Properties predicted by machine learning for known or invented materials

When Cu(111) on LiCl(001) (rock salt structure) is calculated with ML-r²SCAN+rVV10 with HSE06 band edges, the Schottky barrier Φ_n is 4.09 eV. We ran ML-r²SCAN+rVV10 with HSE06 band edges on the F4̄3m InAs(110)/C2/c Ta₂O₅(100) interface and found that its valence band step from Ta₂O₅ to InAs is 3.41 eV. When La4Mg8V3AsO24 [P-1] is calculated with ML-r²SCAN+U (remark: without LO-TO splitting), the highest Γ-point phonon frequency is 894 1/cm. When 2L-Zn₂Ga₂Se₅ is calculated with ML-r²SCAN+rVV10 (remark: this method failed a lab check), the separation work is 0.307 J m-2.